Estimated by a model fitted to DFT

estimated r²SCAN+rVV10 predicts that Ni(111) with a PtSb(10-10) overlayer has a work of separation of 2.4 J/m².
estimated r²SCAN+rVV10 predicts that Re(0001) on YOF(0001) (remark: this method failed a lab check: a work of adhesion's change between two substrates) has a work of separation of 0.54 J/m².
estimated r²SCAN+rVV10 predicts that Pnnm Bi2O2S(110) on Pnma CuSbS2(001) has a work of separation of 0.55 J/m².
estimated r²SCAN+rVV10 gives LaPd<sub>3</sub>(110) with a Fe<sub>3</sub>Al(110) overlayer a work of separation of 3.6 J/m².
estimated r²SCAN+rVV10 predicts that VFeSb(100) with a CuInO<sub>2</sub>(11-20) overlayer has a work of separation of 1.89 J/m².
estimated r²SCAN+rVV10 gives Cu(100) with a Nb<sub>3</sub>Ge(111) overlayer a work of separation of 3.22 J/m².
estimated r²SCAN+rVV10 gives Pm-3m LaMg(110) on P-3m1 MgO2H2(0001) (remark: this method failed a lab check: work of separation) a work of separation of 0.69 J/m².
estimated r²SCAN+rVV10 predicts that LaAsTe(001) with a ThOSe(001) overlayer has a work of separation of 0.67 J/m².